Values estimated by a neural network

BaPdAs (001) (P4/nmm) / ML-BEEF-vdW, on RPBE's structures / ΔE_CO* (BEEF-vdW) -0.53 eV
crystalline W3SnN4/amorphous HfO2 interface / ML-r2SCAN (remark: a learned potential made the glass) / rigid work of separation 1.13 J/m2
ZrPd3/Cd2SeTe(110) / ML-r²SCAN with HSE06 band edges (remark: this method failed a lab check) / φBn -0.14 eV
crystalline FePtC2 on amorphous Al2O3 / ML-r2SCAN (remark: a learned potential made the glass) / rigid work of separation 1.29 J/m2
MgPd2Ni2 (01-11) (P-3m1) / an ML model of the study of adsorption in HSE06+D4 (starting from r²SCAN's structures) / HSE06+D4 adsorption energy of sulfur -2.10 eV
MgNiGe (Pnma) / ML-r2SCAN / average linear thermal expansivity at room temperature 14.9 10⁻⁶/K
Fe(110)/LaScO3(001) / ML-r²SCAN+rVV10 (remark: this method failed a lab check) / work of separation W_sep 1.84 J/m2
LaZnAsSe (R-3m), at 300 K / ML-r²SCAN+rVV10 / κ_lat without phonon-isotope scattering 3.05 W/m-K
AlNbO4 (P2/c), neutral V_O center, O-rich conditions / ML-r2SCAN / E_form 6.08 eV
Li16Os7PtF56 (P63/m) / ML-r2SCAN / E_f -2.46 eV/atom
Er3InS6 (R3m) / ML-HSE06 / optical dielectric constant 5.43
BaYLuO4 (Cmc21), (131) surface / ML-r2SCAN / surface energy γ 1.03 J/m2
BaMgAsH (P3m1) / ML-r²SCAN+rVV10 / E_f -1.00 eV/atom
amorphous SiO2/HfO2 with an oxide layer of Tl, at 3.6×10¹⁴ cations/cm² / ML-r2SCAN (remark: a learned potential made the glass; this method failed a lab check; the HfO2 is largely crystalline) / shift in threshold voltage -1.157 V
amorphous Ge32Sb15S53 / ML-r²SCAN+rVV10 (remark: a learned potential made the glass) / mass density 3.74 g/cm³
K3NaHf2Se6 (C2/m) / ML-r²SCAN+rVV10 / ε(0) 14.3
CaLa2VO6 (P21/c) / ML-r²SCAN+U / elastic shear modulus 62 GPa
BaSr3OTe3 (P4/nmm), neutral V_O center, O-rich conditions / ML-HSE06 / E_form 5.88 eV
Gd2TaAs2O10 (Pm), (101) surface, from the bulk band edges / ML-r2SCAN / ionization potential 5.94 eV
Mg6Ni9Ge4 (R-3) / ML-r2SCAN / predicted bandgap 0.00 eV
AgFeMo2O8 (C2/c), neutral Ag vacancy, Ag-rich / ML-r2SCAN / E_form 1.40 eV
Zr7Sc2TcO19 (Pca2_1) / ML-r2SCAN / mh 13.7 mₑ
CaMoFe4 (F-43m) / ML-r2SCAN / E_f 0.26 eV/atom
MnScGaTe4 (100) (Pnma) / ML-r2SCAN / surface energy γ 0.33 J/m2
Zn3Ta/amorphous ZrO2 interface / ML-r2SCAN (remark: a learned potential made the glass) / rigid work of separation 1.19 J/m2
AcB2C (R-3m) / ML-r2SCAN / elastic shear modulus 89 GPa
Mg(0001)/Sr-terminated SrHfO3(101) / ML-r²SCAN+rVV10 with HSE06 band edges / φBn 1.73 eV
C15H11IN2O3Se (P-1) / ML-r²SCAN+rVV10 / mh 6.5 mₑ
a-La2O3-HfO2 (37 mol% La2O3, balance HfO2) / ML-r2SCAN (remark: a learned potential made the glass) / εs 22.6
Zr4Zn3Mo3Mn2 (11-23) (P-6m2) / ML-r2SCAN / surface energy γ 2.11 J/m2
Na12Cd2HgP6 (R-3m), (0001) surface / ML-r²SCAN+rVV10 / surface energy γ 0.38 J/m2
Cs3Nb(O2)4 (I-42m) / ML-HSEsol / predicted bandgap 5.00 eV